Values estimated by a neural network.

Ca23PtHf4O32 [Cmmm]
functional: ML-r²SCAN
ZPVE: 57.4 meV/atom

BaLa2ReO8 [P-1, triclinic]
functional: ML-r²SCAN
ZPVE: 58.6 meV/atom

Ba5SrS6 [P21, monoclinic]
functional: ML-r²SCAN
ZPVE: 25.1 meV/atom

La3Co6Ni4Ag3B8 [P1]
functional: ML-r²SCAN
ZPVE: 52.9 meV/atom

Rb2Cr3O12Te [I41cd, tetragonal]
functional: ML-r²SCAN
ZPVE: 70.7 meV/atom

C10H12BrNO3 [P21, monoclinic]
functional: ML-r²SCAN
ZPVE: 209 meV/atom

LiCaAs [Cmmm, orthorhombic]
functional: ML-r²SCAN
ZPVE: 39.7 meV/atom

Mo2TcO8 [Cm, monoclinic]
functional: ML-r2SCAN+U
ZPVE: 74.7 meV/atom